Estimates, from a fitted model

Columns: ML-estimated lattice constant a [nm]; ML-estimated volume per atom [Å³ per atom]; ML-estimated total thermal conductivity [W/mK]
Er3Mg0.46Hg0.04SiS7 (#173) = 0.989 20.5 1.0
NaYSe1.98S0.02 (#166) = 0.4104 25.4 2.9
LaCuAsO (P4/nmm) = 0.3978 17.62 2.5
Ho3WO6F3 (P63/m) = 0.792 12.30 1.8
NaNiAs (#129) = 0.3916 18.18 9
Mn3Cu0.2Rh0.8N0.87 (#221) = 0.3933 12.21 10
Lu10Ni1.4Al2.6 (P63/mmc) = 0.960 24.5 3.1
VCd3 (#221) = 0.3999 19.01 33